These calculated values have been blurred a little, so none is exact

formula & symmetry & case & theory & remark & result \\
\hline
SiO2 & P3221 & Ag migration by the interstitial mechanism, α-quartz, charge +1 & approximate DFT-r2SCAN & - & ΔE$_{m}$ ([0 0 1] direction) 0.07 eV \\
Si (elemental silicon) & - & complex formed by a substitutional C atom and a substitutional In atom & approximate DFT-HSE06 & - & pair binding energy (neutral pair from neutral constituents, positive means attraction) 0.39 eV \\
CdTe (cadmium(II) telluride) & - & Mn$_{i}$ migration, charge state +2, unpaired electrons: 5 & approximate DFT-r2SCAN & The lowest form's or the saddle's largest moves, in the smaller cell and then in HSE06, add up to over 0.8 Å, so HSE06's value is less sure & E$_{mig}$ for 3D diffusion 1.04 eV \\
orthorhombic yttrium trifluoride & - & Ge$_{i}$ migration, charge state +4 & approximate DFT-HSE06 & - & ΔE$_{m}$ ([0 1 0] direction) 1.52 eV \\
tungstenite (tungsten disulphide) & P6$_{3}$/mmc & complex formed by an O substitutional on S and a Re substitutional on W & approximate DFT-HSE06 & the donor level of Re_W is probably too deep & pair binding energy (Fermi energy at mid-gap, positive means attraction) -0.09 eV \\
monoclinic HfO2 & P21/c & C on O's site next to interstitial Li & approximate DFT-HSE06 & some electrons of Li_i(-1) may be the host's own & pair binding energy (Fermi energy at the conduction band edge, positive means attraction) 0.33 eV \\
MgO (magnesia) & - & complex formed by a F substitutional on O and a Li substitutional on Mg & approximate DFT-HSE06 & - & pair binding energy (F$_{O}^{•}$ + Li$_{Mg}$′ → (F$_{O}$–Li$_{Mg}$)$^{×}$, positive means attraction) 0.61 eV \\
beta-gallia & - & complex formed by a Si substitutional on Ga and a Zr substitutional on Ga & approximate DFT-HSE06 & - & pair binding energy (neutral pair from neutral constituents, positive means attraction) -0.45 eV \\
α-aluminium oxide & R-3c & complex formed by a C substitutional on Al and a Hf substitutional on Al & approximate DFT-HSE06 & C_Al–Hf_Al(0) has rearranged away from the named sites & (+2/0) transition level above the valence band 4.49 eV \\
cubic boron nitride & - & complex formed by a Be substitutional on B and a C substitutional on N & approximate DFT-HSE06 & - & (0/-1) acceptor level above the valence band 1.84 eV \\
zincblende SiGe & - & complex formed by an As substitutional on Si and a P substitutional on Si, an ordered alloy & approximate DFT-HSE06 & As_Si–P_Si(+1) can rearrange into a lower defect; As_Si–P_Si can rearrange into a lower defect; P_Si(+1) can rearrange into a lower defect & pair binding energy (As$_{Si}^{•}$ + P$_{Si}^{•}$ + e⁻ → (As$_{Si}$–P$_{Si}$)$^{•}$, positive means attraction) -0.12 eV \\
InGaZnO$_{4}$ (indium gallium zinc oxide) & P2/m & complex formed by a N substitutional on O and an In-site vacancy, an ordered alloy & approximate DFT-HSE06 & N_O–v_In(+4) may not be converged; N_O(+4) may not be converged; the host may rearrange around v_In(0) & pair binding energy (N$_{O}^{••••}$ + V$_{In}^{×}$ → (N$_{O}$–V$_{In}$)$^{••••}$, positive means attraction) 6 eV \\
Ni & Fm-3m & vanadium migration by the vacancy mechanism, fcc, on Ni's site, paired with a vacancy of Ni & approximate DFT-r2SCAN & - & E$_{mig}$ for 3D diffusion 1.85 eV \\
diamond-cubic Ge & Fd-3m & P on Ge's site next to interstitial F & approximate DFT-HSE06 & - & pair binding energy (neutral pair from neutral constituents, positive means attraction) 0.91 eV \\
HfZrO$_{4}$ (hafnium zirconate) & Pc & complex formed by an Al substitutional on Hf and a La substitutional on Hf, an ordered alloy & approximate DFT-HSE06 & the host may rearrange around Al_Hf–La_Hf(0) & pair binding energy (Al$_{Hf}^{×}$ + La$_{Hf}^{×}$ → (Al$_{Hf}$–La$_{Hf}$)$^{×}$, positive means attraction) 1.56 eV \\
GaP (gallium(III) phosphide) & - & complex formed by a Si substitutional on Ga and a Te substitutional on P & approximate DFT-HSE06 & - & pair binding energy (Si$_{Ga}^{•}$ + Te$_{P}^{•}$ → (Si$_{Ga}$–Te$_{P}$)$^{••}$, positive means attraction) -0.55 eV \\
zincblende boron monoarsenide & - & C$_{i}$ migration, charge state -2 & approximate DFT-r2SCAN & - & energy barrier for migration in at least the [0 0 1] direction 1.64 eV \\
anatase titania & - & vacancy-mediated Ga diffusion on the Ti sublattice, charge state -5 & approximate DFT-HSE06 & The guest and the vacancy have formal charges of one sign, so they may repel, and be kept together only by the definition & ΔE$_{m}$ ([0 1 0] direction) 2.06 eV \\
4H-SiC & P63mc & P on C's site next to a vacancy of C & approximate DFT-HSE06 & - & pair binding energy (P$_{C}^{•}$ + V$_{C}$′′ → (P$_{C}$–V$_{C}$)′, positive means attraction) 2.08 eV \\
alpha-quartz germanium oxide & P3$_{1}$21 & complex formed by a Si substitutional on Ge and an O-site vacancy & approximate DFT-HSE06 & - & pair binding energy (Si$_{Ge}^{×}$ + V$_{O}^{×}$ → (Si$_{Ge}$–V$_{O}$)$^{×}$, positive means attraction) -1.2 eV \\
garnet Y$_{3}$Al$_{5}$O$_{12}$ & - & interstitial vanadium diffusion, charge state +4, unpaired electrons: 1 & approximate DFT-r2SCAN & In r2SCAN a form with the displaced host atom further from the guest, or the host further rearranged, lies up to 0.2 eV below the lowest compact form & E$_{mig}$ for 3D diffusion 1.38 eV \\
beta-trisilicon tetranitride & - & complex formed by an Al substitutional on Si and O in an interstitial position & approximate DFT-HSE06 & the host may rearrange around Al_Si–O_i(-3); the host may rearrange around O_i(-2) & pair binding energy (Fermi energy at the conduction band edge, positive means attraction) -0.7 eV \\
2H-molybdenum(IV) sulfide & - & complex formed by a F substitutional on S and a Mo-site vacancy & approximate DFT-HSE06 & - & pair binding energy (neutral pair from neutral constituents, positive means attraction) 2.47 eV \\
monoclinic zirconium oxide & P2$_{1}$/c & complex formed by a Ge substitutional on Zr and an Y substitutional on Zr & approximate DFT-HSE06 & - & pair binding energy (Ge$_{Zr}^{×}$ + Y$_{Zr}$′ → (Ge$_{Zr}$–Y$_{Zr}$)′, positive means attraction) 0.13 eV \\
ZrSiO4 & I41/amd & P on Si's site next to a vacancy of Si & approximate DFT-HSE06 & P_Si–v_Si can rearrange into a lower defect & (0/-3) transition level above the valence band 2.96 eV \\
AlAs (aluminium arsenide) & - & complex formed by an O substitutional on As and an As-site vacancy & approximate DFT-HSE06 & the host may rearrange around O_As–v_As(+2); O_As–v_As can rearrange into a lower defect; at or just beyond a band edge in HSE06 & (+4/+2) transition level above the valence band -0.12 eV \\
A-type lanthanum(III) oxide & - & complex formed by a Ge substitutional on La and a La-site vacancy & approximate DFT-HSE06 & the host may rearrange around Ge_La–v_La(+1); the host may rearrange around Ge_La–v_La(0); Ge_La–v_La can rearrange into a lower defect & (+1/0) donor level above the valence band 1.03 eV \\
ZnO (zinc(II) oxide) & - & complex formed by a Mg substitutional on Zn and a Na substitutional on Zn & approximate DFT-HSE06 & a level of Mg_Zn–Na_Zn(0) may be missing; a level of Na_Zn may be missing & pair binding energy (Mg$_{Zn}^{×}$ + Na$_{Zn}$′ + h⁺ → (Mg$_{Zn}$–Na$_{Zn}$)$^{×}$, positive means attraction) 0.17 eV \\
ZrN & Fm-3m & Ag migration by the vacancy mechanism, rock-salt, on Zr's site, paired with a vacancy of Zr & approximate DFT-r2SCAN & - & E$_{mig}$ for 3D diffusion 3.33 eV \\
ZnTe (zinc telluride) & - & vacancy-mediated As diffusion on the Te sublattice, charge state +1 & approximate DFT-HSE06 & - & E$_{mig}$ for 3D diffusion 2.07 eV \\
AlN (aluminium nitride) & - & complex formed by a Ca substitutional on Al and a Li substitutional on Al & approximate DFT-HSE06 & the host may rearrange around Ca_Al–Li_Al(+1) & pair binding energy (Ca$_{Al}^{×}$ + Li$_{Al}^{•}$ → (Ca$_{Al}$–Li$_{Al}$)$^{•}$, positive means attraction) 1.15 eV \\
CuAu-I ordered InGaAs2 & P-4m2 & C on As's site next to C on As's site, an ordered alloy & approximate DFT-HSE06 & the host may rearrange around C_As–C_As(0) & pair binding energy (neutral pair from neutral constituents, positive means attraction) 0.66 eV \\